Compound; Space group; Method; Interband ε_2 at 0.75 eV
Au5Fe2As3; P1; ML-r2SCAN+rVV10; 48.6